# Neural-network predictions for known or invented materials

When orthorhombic ordered Na₀.₅Li₁.₅Sn₀.₂₅Ge₁.₇₅O₃ [Cmcm] is calculated with ML-GW (G₀W₀@r2SCAN), the predicted band gap E_g is 2.9 eV.

We ran ML-HSE06 hybrid DFT on trigonal ScHfSi [P3m1] and found that its predicted band gap E_g is 0.0 eV.

When triclinic ZnTeF₆ [P1̄] is calculated with ML-HSE06 hybrid DFT, the predicted band gap E_g is 4.9 eV.

We ran ML-GW (G₀W₀@r2SCAN) on MgTaF6 [R-3] and found that its predicted band gap E_g is 3.8 eV.

When orthorhombic Zr₃NiSb₇ [Pnma] is calculated with ML-HSE06 hybrid DFT, the predicted band gap E_g is 0.0 eV.

When triclinic Cr₄Si₂O₇Br₂ [P1] is calculated with ML-HSE06 hybrid DFT, the predicted band gap E_g is 3.3 eV.

When orthorhombic Sn₃AsF₉ [Pbcm] is calculated with ML-HSE06 hybrid DFT, the predicted band gap E_g is 4.6 eV.

We ran ML-GW (G₀W₀@r2SCAN) on triclinic Sc₃InTe₄Se₂ [P1] and found that its predicted band gap E_g is 1.5 eV.

When monoclinic CoAgSn₄ [C2/c] is calculated with ML-HSE06 hybrid DFT, the predicted band gap E_g is 0.0 eV.

We ran ML-HSE06 hybrid DFT on tetragonal Zr₄TaN₄ [I4/m] and found that its predicted band gap E_g is 0.0 eV.

When orthorhombic Mn₂Cl₄ [Pbca] is calculated with ML-HSE06 hybrid DFT, the predicted band gap E_g is 5.0 eV.

When rhombohedral Ca₃SnCl₈ [R3̄m] is calculated with ML-HSE06 hybrid DFT, the predicted band gap E_g is 4.2 eV.